Estimated by a model fitted to DFT

hexagonal BN(0001) covered by monoclinic Cu2GeS3(010) / ML-r2SCAN+rVV10 / W_sep: 0.27 J/m²
Mo(110)/C54-structured TiSi2(010) / ML-r2SCAN+rVV10 (remark: this method has passed no lab check, and failed one on pairs that react) / W_sep: 4.23 J/m²
NaCl-type HgPo(110) covered by L12 TmIn3(110) / ML-r2SCAN+rVV10 / W_sep: 1.82 J/m²
α-Tl(10-11) covered by orthorhombic LaRh(001) / ML-r2SCAN+rVV10 / W_sep: 1.64 J/m²
tetragonal ZrAl3(001) covered by cubic HfW2(100) / ML-r2SCAN+rVV10 / W_sep: 4.15 J/m²
P212121 BeO2H2(001) on Pnnm CaBr2(110) / ML-r2SCAN+rVV10 / W_sep: 0.55 J/m²
P41212 TeO2(110) on Cmc21 Rb2Se3(110) / ML-r2SCAN+rVV10 / W_sep: 0.73 J/m²
CuAu(101) on Ni2Si(101) (Co2Si structure) / ML-r2SCAN+rVV10 (remark: this method has passed no lab check, and failed one on pairs that react) / W_sep: 2.96 J/m²
pyrochlore La2Sn2O7(100) covered by tetragonal Y2BiO2(001) / ML-r2SCAN+rVV10 (remark: this method failed a lab check: work of separation) / W_sep: 3.19 J/m²
orthorhombic ZnSiN2(010) covered by γ-Ni(110) / ML-r2SCAN+rVV10 (remark: this method failed a lab check: work of separation) / W_sep: 2.51 J/m²
cubic Si(100) covered by tetragonal Ir3Si(001) / ML-r2SCAN+rVV10 (remark: this method failed a lab check: work of separation) / W_sep: 5.05 J/m²
Ir(111) on WSi2(110) (molybdenum disilicide structure) / ML-r2SCAN+rVV10 (remark: this method has passed no lab check, and failed one on pairs that react) / W_sep: 4.75 J/m²
β-Li3Sb(100) covered by trigonal BaMg2Sb2(10-11) / ML-r2SCAN+rVV10 / W_sep: 0.95 J/m²
hexagonal VB2(10-12) covered by tetragonal Ti5Te4(110) / ML-r2SCAN+rVV10 / W_sep: 1.9 J/m²
cubic ZnTe(100) covered by tetragonal ThOTe(001) / ML-r2SCAN+rVV10 / W_sep: 0.47 J/m²
cubic TbHg(100) covered by hexagonal Hf(10-10) / ML-r2SCAN+rVV10 / W_sep: 2.89 J/m²